Estimated by a model fitted to DFT

Task: estimate the surrogate r²SCAN+rVV10 result for P63/mmc Mo2GaC(0001) on Fm-3m ZrO2(111) (remark: this method failed a lab check: work of separation).
Answer: work of separation per unit area 1.84 J m-2